Approximate values: calculated results with some random noise added.

Approximate r²SCAN predicts the vacancy formation energy (E_vf) for vacancy-mediated Mg diffusion on the Pt sublattice in Pt (Fm-3m, #225, fcc) to be about 0.21 eV.
Next is Ru migration by the vacancy mechanism in Al (Fm-3m, fcc, on Al's site, paired with a vacancy of Al), where approximate r²SCAN puts the vacancy formation energy (E_vf) at 0.15 eV.
For vacancy-mediated Au diffusion on the Ta sublattice in Ta (Im-3m, #229, bcc), approximate r²SCAN gives the vacancy formation energy (E_vf) as about 3.0 eV.
Result for Sn migration by the vacancy mechanism in Pt (Fm-3m, fcc, on Pt's site, paired with a vacancy of Pt), approximate r²SCAN level, vacancy formation energy (E_vf): 0.00 eV.
Here the vacancy formation energy (E_vf) for vacancy-mediated In diffusion on the Ir sublattice in Ir (Fm-3m, #225, fcc) is given by approximate r²SCAN as about 1.56 eV.
For Cu migration by the vacancy mechanism in Ta (Im-3m, bcc, on Ta's site, paired with a vacancy of Ta), we find the approximate r²SCAN vacancy formation energy (E_vf) to be about 3.0 eV.
[approximate r²SCAN] The vacancy formation energy (E_vf) for vacancy-mediated Al diffusion on the Rh sublattice in Rh (Fm-3m, #225, fcc) is about 1.86 eV.
If you need the vacancy formation energy (E_vf) for vacancy-mediated Ge diffusion on the Au sublattice in Au (Fm-3m, #225, fcc), approximate r²SCAN gives about 0.14 eV.
Modelling Ta migration by the vacancy mechanism in Cu (Fm-3m, fcc, on Cu's site, paired with a vacancy of Cu) with approximate r²SCAN, one finds that the vacancy formation energy (E_vf) is 1.18 eV.
For the vacancy formation energy (E_vf) of vacancy-mediated Nb diffusion on the Al sublattice in Al (Fm-3m, #225, fcc), approximate r²SCAN yields about 1.1 eV.
For the vacancy formation energy (E_vf) for vacancy-mediated Re diffusion on the Al sublattice in Al (Fm-3m, #225, fcc) (remark: The lowest form has the vacancy as far from the guest as the definition allows, so they may repel, and be kept together only by the definition), the approximate r²SCAN value is about 0.98 eV.
Approximate r²SCAN | vacancy-mediated Mo diffusion on the Pt sublattice in Pt (Fm-3m, #225, fcc) | vacancy formation energy (E_vf) | 0.6 eV
Method: approximate r²SCAN; property: vacancy formation energy (E_vf); structure: Ge migration by the vacancy mechanism in Ti (P63/mmc, hcp, on Ti's site, paired with a vacancy of Ti); value: about 2.38 eV.
The entry for vacancy-mediated Ta diffusion on the Ag sublattice in Ag (Fm-3m, #225, fcc) (remark: The lowest form has the vacancy as far from the guest as the definition allows, so they may repel, and be kept together only by the definition) records the approximate r²SCAN vacancy formation energy (E_vf) as 0.75 eV.
With exchange and correlation described by approximate r²SCAN, the vacancy formation energy (E_vf) for vacancy-mediated Cr diffusion on the W sublattice in W (Im-3m, #229, bcc) (remark: The final single points moved r2SCAN's barrier by +0.25 eV, so it depends on the k-points, or on which electronic state a run finds) is 3.2 eV.
For the vacancy formation energy (E_vf) of vacancy-mediated vanadium diffusion on the Al sublattice in Al (Fm-3m, #225, fcc), approximate r²SCAN yields 0.6 eV.
As for vacancy-mediated Ga diffusion on the Au sublattice in Au (Fm-3m, #225, fcc), the vacancy formation energy (E_vf) with approximate r²SCAN comes out at 0.7 eV.
Result for Al migration by the vacancy mechanism in Mo (Im-3m, bcc, on Mo's site, paired with a vacancy of Mo), approximate r²SCAN level, vacancy formation energy (E_vf): about 3.2 eV.
